Values estimated by a neural network.

zinc-blende AlSb (110) with a cubic CaO (100) overlayer by ML-r2SCAN+rVV10 with HSE06 band edges → valence offset (film less substrate) -2.7 eV
tetragonal CuInS₂ (110) with a rhombohedral ZnPdF₆ (011̄2) overlayer by ML-r2SCAN+rVV10 with HSE06 band edges → valence offset (film less substrate) -2.7 eV
tetragonal LaOCl (001) with a spinel MgIn₂S₄ (100) overlayer by ML-r2SCAN+rVV10 with HSE06 band edges → valence offset (film less substrate) 0.6 eV
tetragonal BiOI (001) with an InSe (0001) (P6₃/mmc) overlayer by ML-r2SCAN+rVV10 with HSE06 band edges → valence offset (film less substrate) 1.3 eV
C2/m MgV2O6(001) on I-42d AgGaS2(110) by ML-r2SCAN+rVV10 with HSE06 band edges → valence offset (film less substrate) -2.1 eV
trigonal Hf₂N₂S (011̄1) with a scheelite-type CaZnF₄ (112) overlayer by ML-r2SCAN+rVV10 with HSE06 band edges → valence offset (film less substrate) -5.0 eV
cuprite Cu₂O (110) with a cubic ScPdSb (100) overlayer, fit 2 by ML-r2SCAN+rVV10 with HSE06 band edges → valence offset (film less substrate) 1.4 eV
Pnma Sb2S3(100) on Fm-3m LiBr(100) by ML-r2SCAN+rVV10 with HSE06 band edges → valence offset (film less substrate) 1.1 eV
rhombohedral RbNdSe₂ (101̄4) with a cubic AlAs (111)A overlayer by ML-r2SCAN+rVV10 with HSE06 band edges (remark: 4f levels left out) → valence offset (film less substrate) 0.9 eV
cubic HfO₂ (110) with a cubic SrF₂ (111) overlayer by ML-r2SCAN+rVV10 with HSE06 band edges → valence offset (film less substrate) -3.3 eV
orthorhombic PdSe₂ (001) with a rhombohedral RbNdO₂ (0001) overlayer by ML-r2SCAN+rVV10 with HSE06 band edges (remark: 4f levels left out) → valence offset (film less substrate) -0.2 eV
hexagonal MoSe₂ (0001) with a PbFCl-type BaHBr (001) overlayer, fit 2 by ML-r2SCAN+rVV10 with HSE06 band edges → valence offset (film less substrate) -1.0 eV
F-43m GaP(110) on R-3m RbErO2(0001) by ML-r2SCAN+rVV10 with HSE06 band edges (remark: 4f levels left out) → valence offset (film less substrate) -0.9 eV
cubic InP (100) with a cubic GaN (110) overlayer by ML-r2SCAN+rVV10 with HSE06 band edges → valence offset (film less substrate) -1.0 eV
cubic GeTe (111) with a zinc-blende BeTe (110) overlayer by ML-r2SCAN+rVV10 with HSE06 band edges → valence offset (film less substrate) -1.0 eV
rhombohedral BaGeF₆ (011̄2) with a mullite-type Bi₂Al₄O₉ (010) overlayer by ML-r2SCAN+rVV10 with HSE06 band edges → valence offset (film less substrate) 3.8 eV
InSe (0001) (P6₃/mmc) with a cubic BaF₂ (110) overlayer by ML-r2SCAN+rVV10 with HSE06 band edges → valence offset (film less substrate) -2.8 eV
orthorhombic TiP₂S₆ (100) with a rhombohedral NaLuS₂ (0001) overlayer by ML-r2SCAN+rVV10 with HSE06 band edges → valence offset (film less substrate) 1.7 eV
cubic SrO (100) with an orthorhombic PdF₄ (110) overlayer by ML-r2SCAN+rVV10 with HSE06 band edges → valence offset (film less substrate) -1.1 eV
cubic LiCl (100) with a cubic NaCl (100) overlayer by ML-r2SCAN+rVV10 with HSE06 band edges → valence offset (film less substrate) -0.1 eV
rhombohedral KErTe₂ (101̄1) with a tetragonal TmOI (001) overlayer by ML-r2SCAN+rVV10 with HSE06 band edges (remark: 4f levels left out) → valence offset (film less substrate) -2.1 eV
orthorhombic MoO₃ (100) with a tetragonal Th₂N₂Te (101) overlayer by ML-r2SCAN+rVV10 with HSE06 band edges → valence offset (film less substrate) 3.1 eV
rhombohedral RbTbSe₂ (101̄4) with a pyrochlore Gd₂Ti₂O₇ (110) overlayer by ML-r2SCAN+rVV10 with HSE06 band edges (remark: 4f levels left out) → valence offset (film less substrate) -2.7 eV
antiperovskite K₃AuO (110) with an orthorhombic Sc₂S₃ (001) overlayer by ML-r2SCAN+rVV10 with HSE06 band edges → valence offset (film less substrate) -0.4 eV
F-43m LuNiSb(110) on Fd-3m ZnGa2O4(100) by ML-r2SCAN+rVV10 with HSE06 band edges → valence offset (film less substrate) 3.9 eV
C2/c Ta2O5(100) on Fm-3m LiF(100) by ML-r2SCAN+rVV10 with HSE06 band edges → valence offset (film less substrate) 2.1 eV
tetragonal CuInS₂ (110) with a M'-GdTaO₄ (010) overlayer, fit 2 by ML-r2SCAN+rVV10 with HSE06 band edges (remark: 4f levels left out) → valence offset (film less substrate) -3.1 eV
orthorhombic RuGa₂ (010) with a tetragonal ZrO₂ (101) overlayer by ML-r2SCAN+rVV10 with HSE06 band edges → valence offset (film less substrate) -4.2 eV
Fm-3m AgBr(100) on P-6m2 InSe(0001) by ML-r2SCAN+rVV10 with HSE06 band edges → valence offset (film less substrate) 0.2 eV
Pnma Sr2Si(100) on C2/c SrAl4O7(100) by ML-r2SCAN+rVV10 with HSE06 band edges → valence offset (film less substrate) 4.6 eV
hexagonal SrCuAs (101̄0) with a cubic Na₂S (111) overlayer by ML-r2SCAN+rVV10 with HSE06 band edges → valence offset (film less substrate) -2.8 eV
zinc-blende BeTe (110) with a monoclinic As₂S₃ (010) overlayer by ML-r2SCAN+rVV10 with HSE06 band edges → valence offset (film less substrate) -1.2 eV